Machine-learning estimates, not calculations

Task: estimate the surrogate r2SCAN+rVV10 result for a Sc2S3(001)/CsBr(110) stack.
Answer: interfacial work of separation 0.6 J/m²

Q: What does surrogate r2SCAN+rVV10 give for the Ce(111)/InTaO4(010) interface (remark: this method failed a lab check: a work of adhesion's change between two substrates)?
A: The interfacial work of separation is 2.6 J/m².

Task: estimate the surrogate r2SCAN+rVV10 result for a Sn(100)/hexagonal Co(10-10) stack.
Answer: interfacial work of separation 2.7 J/m²

Q: What does surrogate r2SCAN+rVV10 give for a TaN(10-10) (P-6m2)/NbGa3(001) stack?
A: The interfacial work of separation is 2.4 J/m².

Q: What does surrogate r2SCAN+rVV10 give for a Nb3B4(001)/KHgF3(100) stack (remark: this method failed a lab check: work of separation)?
A: The interfacial work of separation is 4.2 J/m².

Q: What does surrogate r2SCAN+rVV10 give for a BaAg2(011)/NbSb2(10-1) stack?
A: The interfacial work of separation is 1.3 J/m².

Task: estimate the surrogate r2SCAN+rVV10 result for an Y3TaO7(100)/tetragonal ZrO2(100) stack.
Answer: interfacial work of separation 2.3 J/m²

Task: estimate the surrogate r2SCAN+rVV10 result for Pm-3n Mo3Ga(111) on P6322 Ni3N(0001).
Answer: interfacial work of separation 4.5 J/m²

Task: estimate the surrogate r2SCAN+rVV10 result for an α-W(110)/Li2CN2(101) stack (remark: this method failed a lab check: work of separation).
Answer: interfacial work of separation 0.6 J/m²

Q: What does surrogate r2SCAN+rVV10 give for I-42m V3S(110) on Im-3m Li(110)?
A: The interfacial work of separation is 1.6 J/m².

Task: estimate the surrogate r2SCAN+rVV10 result for the Pb(111)/YVO4(110) interface (remark: this method failed a lab check: a work of adhesion's change between two substrates).
Answer: interfacial work of separation 0.4 J/m²

Q: What does surrogate r2SCAN+rVV10 give for an YB4(001)/Ni2Si(100) stack?
A: The interfacial work of separation is 3.6 J/m².

Q: What does surrogate r2SCAN+rVV10 give for a Pt2Si(100)/BaO2(001) stack (remark: this method failed a lab check: work of separation)?
A: The interfacial work of separation is 1 J/m².

Task: estimate the surrogate r2SCAN+rVV10 result for a Nb3Te(100)/cubic BN(110) stack (remark: this method failed a lab check: work of separation).
Answer: interfacial work of separation 2 J/m²

Task: estimate the surrogate r2SCAN+rVV10 result for an InGaO3(0001)/CsCl(100) stack.
Answer: interfacial work of separation 0.7 J/m²

Q: What does surrogate r2SCAN+rVV10 give for Fm-3m NbN(100) on Pm-3m SrZrO3(100) (remark: this method failed a lab check: work of separation)?
A: The interfacial work of separation is 1.3 J/m².